Surrogate-model predictions (not simulated directly)

Y$_{3}$Bi$_{3}$B$_{2}$Te$_{12}$ (P$\bar{6}$2m) by ML-r2SCAN+rVV10 -> predicted band gap 0.78 eV
Cs3Sc3Si7Ag2Au4 (C2/c) by ML-r²SCAN -> predicted band gap 0.00 eV